formula, symmetry, case, functional, remark, transition level above valence band (+1/0) [eV]
Ba₂ZrO₄, I4/mmm, point defect K_Ba, ML-DD-RSH-CAM, further charges may be stable, 1.43
ZrO2, Pca21, Sb on O's site, ML-r²SCAN with HSE06 band edges, further charges may be stable, 3.17
Pd₃P₂S₈, P3̄m1, point defect N_S, ML-r²SCAN+rVV10 with HSE06 band edges, further charges may be stable, 0.30
AgCuCdSiTe₄, I4̄, point defect Ru_Ag, ML-HSE, further charges may be stable, 0.38
Rb2CeTeO6, Fm-3m, Rb on Te's site, ML-r²SCAN with HSE06 band edges, further charges may be stable, 1.02
CuZn₂InS₄, I4̄2m, point defect Al_Zn, ML-HSE, further charges may be stable, 2.02
InGa₂P₃, Cc, point defect V_P, ML-DD-RSH-CAM, further charges may be stable, 1.12
Y₂O₃, Ia3̄, point defect V_O, ML-r²SCAN with HSE06 band edges, further charges may be stable, 4.18
KNa₂AuO₂, Pnnm, point defect V_O, ML-r²SCAN with HSE06 band edges, further charges may be stable, 1.09
ordered Al₂CSe₀.₅S₀.₅, I4̄, point defect Co_Al, ML-r²SCAN with HSE06 band edges, further charges may be stable, 0.70
AgInTe2, I-42d, interstitial Te, ML-r²SCAN+rVV10 with HSE06 band edges, further charges may be stable, 0.17
Ga3AlN4, Pm, Si on Ga's site, ML-DD-RSH-CAM, further charges may be stable, 4.27
ScAs₃S₆, P2₁/c, point defect Scᵢ, ML-r²SCAN with HSE06 band edges, further charges may be stable, 1.69
Ca₂V₂O₇, C2/m, point defect W_V, ML-r²SCAN with HSE06 band edges, further charges may be stable, 3.72
Li10Al7PO18, P1, F on O's site, ML-HSE, further charges may be stable, 5.19